Estimates, from a fitted model

# ML-estimated modulus of compression [GPa]; ML-estimated average volume per atom [Å³]; ML-estimated Debye temperature [K]
Li₃Ga₃P₄ 57 18.2 426
CuSi 119 14.0 431
Tl6SiO11 140 13.6 267
Li₁₂TiVO₂₁ 53 10.0 535
CaLaRbF₆ 51 16.1 311
Ti2InLu 84 21 273
Ni₂Mn₁.₅In₀.₅ (P4/mmm, tetragonal) 116 13.3 319
ZnSr(ZrO3)2 154 12.6 491
V₂As 161 14.1 433
Cd₀.₉₆Co₀.₀₄F₂ 101 13.1 321
TiMn₂S₄ 61 18.5 351
AsPdRh 173 14.6 285
La₅As₃ 65 29 225
Zr₆MoO₆ (Pnma, orthorhombic) 192 13.3 474
Ba₀.₉₂Ni₄Ru₂.₀₈Si₉.₉₂ 145 14.4 480
BaCl₂F₈ (I4̄, tetragonal) 14.9 16.8 169
CoCs₂SSb₅ 20.0 34 146
Zn0.955Mg0.045S 76 19.9 342
CaFe₂P₀.₀₃As₁.₉₇ 63 17.2 250
CoNbO₂ 189 11.3 444
SmSb₁₂Rh₄ 97 24 254
TbFe₄Si₁₂ 153 13.6 660
BaNa₂S₂ 35.0 26 290
ScNbSO₇ 51 14.5 399
Fe₂W₃C 331 12.1 388
Cl₃Er₃O₅PRb 55 18.5 262
CaMg₁.₈₄S₀.₁₆ 34.5 28 361
Cr2C 242 9.6 662
Ta₂Cr₃Ge₃Te₁₀ 41.1 25 198
TiTaAlC 187 13.8 529
Er₆ZnTe₂ 60 27 210
Be₀.₀₅Zn₀.₉₅O 143 11.8 438